compound, functional, remark, interface separation energy [J/m2]
Pm-3n Mo3Ge(100) on top of Cmcm BaZnOS(110), ML-r2SCAN+rVV10, this method failed a lab check, 2.33
C2/m Nb2Se(001) on top of P4_2/mnm TiO2(110), ML-r2SCAN+rVV10, this method failed a lab check, 1.00
R-3 CaPdF6(01-12) on top of R-3m YOF(0001), ML-r2SCAN+rVV10, this method failed a lab check, 0.49
C2/c GdNbO4(010) on top of Cmc2_1 Al4CO4(010), ML-r2SCAN+rVV10, this method failed a lab check, 1.22
Im-3m Na(110) on top of Pm-3m FeCo(110), ML-r2SCAN+rVV10, this method failed a lab check, 1.49
"Pnma NiSi(001) on top of Fm-3m CaF2(111), fit 3", ML-r2SCAN+rVV10, this method failed a lab check, 0.59
I-42d ZnSiAs2(100) on P42/m PdS(001), ML-r2SCAN+rVV10, this method failed a lab check, 1.35
"Pm-3m NdZn(110) on top of Fm-3m Cu(100), fit 2", ML-r2SCAN+rVV10, this method failed a lab check, 2.70
P-31m Ta2N(10-10) on top of Pmmn CuTe(001), ML-r2SCAN+rVV10, this method failed a lab check, 1.71
P42/mnm IrO2(100) on Fd-3m C(111), ML-r2SCAN+rVV10, this method failed a lab check, 4.99
Pbca ZnAs(100) on top of P4/mmm MnPd(110), ML-r2SCAN+rVV10, this method failed a lab check, 1.96
P-6m2 WC(11-20) on top of P6_3/mmc MoS2(0001), ML-r2SCAN+rVV10, this method failed a lab check, 1.17
P4/mmm CoPt(001) on Fm-3m BaO(100), ML-r2SCAN+rVV10, this method failed a lab check, 1.16
Immm Ti3B4(001) on top of F-43m LiZnP(110), ML-r2SCAN+rVV10, this method failed a lab check, 2.00
I-42d CdSnAs2(110) on I41/amd Zr9S2(101), ML-r2SCAN+rVV10, this method failed a lab check, 2.82
P-4m2 HgCdTe2(001) [zincblende (100)] on top of P2/c InNbO4(010), ML-r2SCAN+rVV10, this method failed a lab check, 0.41
"P4_2/mnm MgTa2O6(101) on top of P4_2/mnm SnO2(100), fit 2", ML-r2SCAN+rVV10, this method failed a lab check, 1.67
F-43m AlAs(110) on top of P2/c InNbO4(010), ML-r2SCAN+rVV10, this method failed a lab check, 1.25
"Imm2 Cu2SnTe3(101) on top of Fm-3m Li2S(110), fit 2", ML-r2SCAN+rVV10, this method failed a lab check, 0.49
P4_2/ncm AuBr(001) on top of I4/m Ti4O5(001), ML-r2SCAN+rVV10, this method failed a lab check, 1.08
R-3m PtCoO2(0001) on Ia-3 Y2O3(110), ML-r2SCAN+rVV10, this method failed a lab check, 2.32
"Pm-3m TiIr3(110) on top of R-3m RbLuSe2(11-20), fit 2", ML-r2SCAN+rVV10, this method failed a lab check, 1.79
Pm-3m CuAu3(110) on top of Pnma LaYO3(001), ML-r2SCAN+rVV10, this method failed a lab check, 1.53
"P4/nmm PbClF(001) on top of P4mm BaTiO3(100), fit 3", ML-r2SCAN+rVV10, this method failed a lab check, 0.59